Predictions of a model fitted to DFT (not calculations).

glassy Co28Ta14B16N42 (at.%)
functional: ML-r²SCAN
remark: a learned potential made the glass
volumetric mass density: 7.84 g cm⁻³

ordered Ge0.25Si0.75 (100) in I-42d
functional: ML-RPBE
ΔE_O (RPBE): -1.20 eV

glassy La2O3–ZrO2 (65.3 mol% La2O3, 34.7 mol% ZrO2)
functional: ML-r2SCAN with HSE06's shift
remark: a learned potential made the glass; this method failed a lab check
predicted optical band gap E_g from the Tauc plot: 5.05 eV

Tc6CoPd5 in Amm2
functional: ML-r²SCAN
formation enthalpy: 0.06 eV atom⁻¹

Ca2Zn2Ga (114) in Immm
functional: ML-r²SCAN
surface formation energy: 0.84 J/m^2

TiFeSi2 (001) in Immm
functional: ML-r²SCAN
surface formation energy: 2.07 J/m^2

RuPSe in P2_1/c, H in an interstitial position
functional: ML-HSE
remark: further charges may be stable
E(+/0) - E_VBM: 0.62 eV

zinc gallium telluride in I-42m
functional: ML-r2SCAN+rVV10
electron band mass: 0.223 m_e

Cu3Au (111)/1L-SnO contact
functional: ML-r2SCAN+rVV10 with HSE06 band edges
remark: this method failed a lab check
n-SBH: 1.48 eV

TiGa2 in Fddd
functional: ML-r²SCAN
bulk elastic modulus: 117 GPa

La2ZrSc5N8 in P2/m
functional: ML-HSE
predicted energy band gap: 0.00 eV

Al4Ir2O9 in P6_322
functional: ML-r²SCAN
Tr(κ_L)/3 of the isotopically pure material at 300 K (BTE, r2SCAN functional): 24.4 W/mK